Wherever a method is named below, the value is a machine-learned estimate of what it would give, not a calculation or measurement. Some random noise has been added.

Note that the ML-estimated r2SCAN energy of segregation (dopant at the optimal interface site minus dopant in the semiconductor) for a substitutional Sn atom at the interface of amorphous SiO1.22N0.52 on Si(001) (remark: an idealized interface; a learned potential made the glass) is -0.4 eV.
Q: What is the ML-estimated r2SCAN best-site segregation energy for In at a site normally held by Si at the Rh2Si/Si(110) interface (remark: an idealized interface)? A: about -1.2 eV.
Note on a single Na interstitial at the buried interface of RhO2-covered Ge(111) (remark: an idealized interface): interfacial dopant segregation energy with ML-estimated r2SCAN is -2.18 eV.
Entry for an extra Na atom between lattice sites at the interface of Si(111) with an overlayer of Zn (remark: an idealized interface): ML-estimated r2SCAN bulk-to-interface transfer energy (dopant energy at the best interface site minus that in the semiconductor) = -1.8 eV.
Property: segregation energy (negative when the best interface site is more stable than a site inside the semiconductor); system: substitutional Be at the interface that Si(001) forms with amorphous Ho2Si2O7 (remark: an idealized interface; a learned potential made the glass); ML-estimated r2SCAN value: -0.61 eV.
The ML-estimated r2SCAN prediction for the interfacial segregation energy of a single vanadium interstitial at the junction of Ni (fcc) and Si(001) (remark: an idealized interface) is -2.5 eV.
Using ML-estimated r2SCAN, we find that the interfacial dopant segregation energy for an extra Zn atom between lattice sites placed at the TiNi2Ga-on-Ge(110) interface (remark: an idealized interface) is about -1.31 eV.
Going by ML-estimated r2SCAN, the interfacial dopant segregation energy for NbN on Ge(110) with the Zr_i defect at the interface (remark: an idealized interface) should be -4.08 eV.
In the ML-estimated r2SCAN description of O at an interstitial site sitting between the ScIr2 film and the SiGe(110) surface (remark: an idealized interface), the interfacial segregation energy is -0.7 eV.
Property: dopant segregation energy (best interface site relative to the semiconductor interior, negative if the interface is preferred); system: S at a site normally held by Si at the Si(110) face beneath a layer of VGe2 (CrSi2 type) (remark: an idealized interface); ML-estimated r2SCAN value: -3.1 eV.
Going by ML-estimated r2SCAN, the dopant segregation energy (best interface site relative to the semiconductor interior, negative if the interface is preferred) for interstitial H placed at the Ni2Si-on-SiGe(110) interface (remark: an idealized interface) should be -1.3 eV.
